formula, symmetry, functional, remark, result
Fe2Ni3La2, C2/m, ML-r²SCAN, -, estimated band-gap energy 0.0 eV
stack of two TiNbSe₄ monolayers, -, ML-r²SCAN+rVV10, this method failed a lab check, interlayer separation energy 0.36 J/m^2